Properties predicted by machine learning for real and hypothetical materials (not first-principles results)

ML-r2SCAN+rVV10 run on BeP9Rh6Ti2 (P21/m) finished: states at Fermi level = 0.294 per eV per atom
ML-DFT (r2SCAN) run on FeNbSi2 (Pbam) finished: states at Fermi level = 0.462 per eV per atom